Estimated by a model fitted to DFT

We ran ML-predicted r²SCAN+rVV10 on HfMo2(110) deposited on Mg(0001) and found that its ideal work of separation is 2.76 J m-2.